Estimates for ideal, clean interfaces

With surrogate r²SCAN+rVV10, we obtain for Ti2InN(0001) [P63/mmc] deposited on LaGa2(0001) [P6/mmm] an ideal work of separation of 3.68 J m⁻².
With surrogate r²SCAN+rVV10, we obtain for Dy(0001) [P63/mmc] deposited on NiSi(111) [Pnma] an ideal work of separation of 3.78 J m⁻².
With surrogate r²SCAN+rVV10, we obtain for Ti2GaC(0001) [P63/mmc] deposited on SrSn(010) [Cmcm] an ideal work of separation of 1.77 J m⁻².
Calculations on Co2MnGe(110) [Fm-3m] deposited on NbO(100) [Pm-3m] with surrogate r²SCAN+rVV10 yield an ideal work of separation of 4.14 J m⁻².
With surrogate r²SCAN+rVV10, we obtain for Ti2AlN(0001) [P63/mmc] deposited on BaNb7O9(001) [P4/mmm] an ideal work of separation of 2.39 J m⁻².
With surrogate r²SCAN+rVV10, we obtain for TiSe2(0001) [P-3m1] deposited on PtO2(010) [Pnnm] (remark: this method failed a lab check: work of separation) an ideal work of separation of 0.36 J m⁻².
Calculations on PtCoO2(01-12) [R-3m] deposited on HfH2(101) [I4/mmm] with surrogate r²SCAN+rVV10 yield an ideal work of separation of 2.87 J m⁻².
Calculations on Cc Cu2SnS3(010) on F-43m BeTe(110) with surrogate r²SCAN+rVV10 yield an ideal work of separation of 1.33 J m⁻².
Calculations on Nb5Te4(110) [I4/m] deposited on ZrSi2(001) [Cmcm] with surrogate r²SCAN+rVV10 yield an ideal work of separation of 1.68 J m⁻².
With surrogate r²SCAN+rVV10, we obtain for ScPd3(100) [Pm-3m] deposited on TlSbTe2(0001) [R-3m] (remark: this method failed a lab check: work of separation) an ideal work of separation of 0.94 J m⁻².
Calculations on Pm-3m SmRh(100) on P42/mnm RuO2(101) with surrogate r²SCAN+rVV10 yield an ideal work of separation of 4.46 J m⁻².
Calculations on Im-3m Li(110) on I4/mmm TiAl3(112) with surrogate r²SCAN+rVV10 yield an ideal work of separation of 1.64 J m⁻².
Calculations on Pt(111) on TiSi2(010) (C49 structure) with surrogate r²SCAN+rVV10 (remark: this method has passed no lab check, and failed one on pairs that react) yield an ideal work of separation of 4.88 J m⁻².
Calculations on P42/mnm TiO2(110) on Fm-3m HfO2(110) with surrogate r²SCAN+rVV10 yield an ideal work of separation of 1.52 J m⁻².
With surrogate r²SCAN+rVV10, we obtain for Sr2TiO4(001) (K2NiF4 type) covered by Ga(010) (remark: this method failed a lab check: a work of adhesion's change between two substrates) an ideal work of separation of 0.82 J m⁻².
With surrogate r²SCAN+rVV10, we obtain for Ti(0001) [P63/mmc] deposited on FeNi(101) [P4/mmm] an ideal work of separation of 4.84 J m⁻².
With surrogate r²SCAN+rVV10, we obtain for R-3m PtCoO2(11-20) on Fm-3m Yb(111) an ideal work of separation of 3.21 J m⁻².
Calculations on Si(100) [Fd-3m] deposited on PbTi3O7(001) [P21/m] with surrogate r²SCAN+rVV10 yield an ideal work of separation of 1.76 J m⁻².
Calculations on P63/mmc La(0001) on R-3 MgTiO3(01-12) with surrogate r²SCAN+rVV10 (remark: this method failed a lab check: work of separation) yield an ideal work of separation of 1.57 J m⁻².
With surrogate r²SCAN+rVV10, we obtain for Pm-3m YPd3(100) on P42/mnm MgTa2O6(100) (remark: this method failed a lab check: work of separation) an ideal work of separation of 1.42 J m⁻².
With surrogate r²SCAN+rVV10, we obtain for Cmce Ga(001) on P63/m Sr3GaN3(0001) (remark: this method failed a lab check: work of separation) an ideal work of separation of 1.74 J m⁻².
Calculations on B2O3(01−11) (trigonal boria type) covered by Pt(001) with surrogate r²SCAN+rVV10 (remark: this method failed a lab check: a work of adhesion's change between two substrates) yield an ideal work of separation of 0.36 J m⁻².
Calculations on Ag2SiO3(011) [P212121] deposited on PtO2(010) [Pnnm] with surrogate r²SCAN+rVV10 yield an ideal work of separation of 1.59 J m⁻².
With surrogate r²SCAN+rVV10, we obtain for TaSi2(10-10) [P6422] deposited on Zr5Ge3(10-10) [P63/mcm] an ideal work of separation of 3.92 J m⁻².
Calculations on Pm-3m LuPd(110) on R-3c AlF3(0001) with surrogate r²SCAN+rVV10 (remark: this method failed a lab check: work of separation) yield an ideal work of separation of 1.61 J m⁻².
Calculations on InAs(110) [F-43m] deposited on SrZnO2(001) [Pnma] with surrogate r²SCAN+rVV10 yield an ideal work of separation of 1.29 J m⁻².
Calculations on TbTe(100) [Fm-3m] deposited on Pd16S7(110) [I-43m] with surrogate r²SCAN+rVV10 yield an ideal work of separation of 2.16 J m⁻².
With surrogate r²SCAN+rVV10, we obtain for Sn(101) [I41/amd] deposited on TiO2(110) [P42/mnm] (remark: this method failed a lab check: work of separation) an ideal work of separation of 0.71 J m⁻².
With surrogate r²SCAN+rVV10, we obtain for LiO(10-12) [P63/mmc] deposited on BaSnO3(100) [Pm-3m] an ideal work of separation of 1.58 J m⁻².
Calculations on WO2(111) (tugarinovite type) covered by Cr(110) with surrogate r²SCAN+rVV10 (remark: this method has passed no lab check, and failed one on pairs that react) yield an ideal work of separation of 2.92 J m⁻².
Calculations on TaAs(001) [I41md] deposited on KBr(100) [Fm-3m] with surrogate r²SCAN+rVV10 (remark: this method failed a lab check: work of separation) yield an ideal work of separation of 0.26 J m⁻².
With surrogate r²SCAN+rVV10, we obtain for CrSi2(10-10) [P6222] deposited on Cu2HgGeS4(110) [I-42m] an ideal work of separation of 2.1 J m⁻².